Surrogate-model predictions

| crystal | theory | remark | work of separation [J/m²] |
|---|---|---|---|
| Fm-3m Co2FeAl(110) on I41md NbP(103) | ML-predicted r2SCAN+rVV10 | - | 3.37 |
| NaInSe2(01-12) grown on monoclinic Ga2O3(100) | ML-predicted r2SCAN+rVV10 | - | 0.22 |
| In(110) grown on cubic NbN(100) | ML-predicted r2SCAN+rVV10 | - | 1.12 |
| GaP(110) grown on ScNiBi(110) | ML-predicted r2SCAN+rVV10 | - | 1.42 |
| ZrB12(110) grown on Ca2PI(10-14) | ML-predicted r2SCAN+rVV10 | this method failed a lab check: work of separation | 1.5 |
| Fm-3m Th(100) on C2/m Al2O3(100) | ML-predicted r2SCAN+rVV10 | this method failed a lab check: work of separation | 0.68 |
| monoclinic MoO2(010) grown on Mo3Si(110) | ML-predicted r2SCAN+rVV10 | - | 2.99 |
| Ta2GaC(0001) grown on CuBSe2(101) | ML-predicted r2SCAN+rVV10 | this method failed a lab check: work of separation | 2.82 |
| Fd-3m Ti2C(100) on I4/mmm NbPd3(001) | ML-predicted r2SCAN+rVV10 | - | 3.95 |
| NbP(103) grown on VS4(11-1) | ML-predicted r2SCAN+rVV10 | this method failed a lab check: work of separation | 0.69 |
| In(101) grown on NiO(100) | ML-predicted r2SCAN+rVV10 | this method failed a lab check: work of separation | 0.73 |
| CuPN2(101) grown on InGaSb2(001) [zincblende (100)] | ML-predicted r2SCAN+rVV10 | - | 1.73 |
| Al(001) deposited on rutile-type IrO2(101) | ML-predicted r2SCAN+rVV10 | this method has passed no lab check, and failed one on pairs that react | 4.76 |
| Ta2AlC(0001) grown on Ti(0001) | ML-predicted r2SCAN+rVV10 | - | 5.19 |
| TbHg(111) grown on Tc(0001) | ML-predicted r2SCAN+rVV10 | - | 3.34 |
| Ni3Si(100) grown on Sr3SiO(100) | ML-predicted r2SCAN+rVV10 | this method failed a lab check: work of separation | 2.14 |
| F-43m CuI(111)A on P-3m1 SrMg2Bi2(0001) | ML-predicted r2SCAN+rVV10 | - | 0.57 |
| Pd(111) grown on Ge(100) | ML-predicted r2SCAN+rVV10 | this method failed a lab check: work of separation | 3.16 |
| Os(0001) deposited on Sn-terminated orthorhombic perovskite-type SrSnO3(010) | ML-predicted r2SCAN+rVV10 | this method failed a lab check: a work of adhesion's change between two substrates | 2.35 |
| tetragonal MoO2(101) grown on Hf3AlN(001) | ML-predicted r2SCAN+rVV10 | - | 3.33 |
| RhSi(100) grown on Ta(100) | ML-predicted r2SCAN+rVV10 | - | 4.38 |
| Pm-3m PrCd(111) on P4/nmm BiOBr(001) | ML-predicted r2SCAN+rVV10 | this method failed a lab check: work of separation | 1.11 |
| Y2C(0001) grown on Hf2N2S(01-11) | ML-predicted r2SCAN+rVV10 | this method failed a lab check: work of separation | 1.95 |
| Pd(110) grown on LaTaO4(100) | ML-predicted r2SCAN+rVV10 | this method failed a lab check: work of separation | 1.51 |